Values estimated by a neural network for real and hypothetical materials

Crystal & Space group & Theory & Energy of formation [eV per atom] \\
\hline
CaLaAgGe & F-43m & ML-DFT (r2SCAN) & -0.59 \\